| crystal | symmetry | functional | reflectance at a wavelength of 650 nm [%] |
|---|---|---|---|
| Ca₂CuZn₇ | P4̄m2 | ML-r2SCAN | 83.1 |
| BiTaSe | C2/m | ML-r2SCAN | 46.3 |
| PtAuZn₂Ga | Imm2 | ML-r2SCAN | 66.4 |
| Fe8SbAs3Te4 | R-3m | ML-r2SCAN | 52.8 |
| Ba3La2Ni5Ag3 | Pmmm | ML-r2SCAN | 52.8 |
| Sr4AuSiC | Cmcm | ML-r2SCAN | 40.1 |
| YPt₂Zn₉ | I4₁/amd | ML-r2SCAN | 64.0 |
| HfNb₃C₄ | Pm3̄m | ML-r2SCAN | 45.0 |